formula  symmetry  case  method  remark  result
I in Ir at 450 K  -  -  ML-r2SCAN meta-GGA  -  free energy of segregation to grain boundaries -1.83 eV
glassy Si-La-Sr-O-N (cation ratio Si:La:Sr = 85:8:7, N/(N+O) = 0.22)  -  -  ML-HSE06 hybrid DFT  a learned potential made the glass  predicted gap with tail states 4.62 eV
HfMn5C6  C2/m  (111) surface  ML-r2SCAN meta-GGA  -  adsorption energy of F by r2SCAN -1.46 eV
K2TiSb2Mo2PbO15  Cc  -  ML-r2SCAN meta-GGA  -  electronic permittivity by r2SCAN 4.37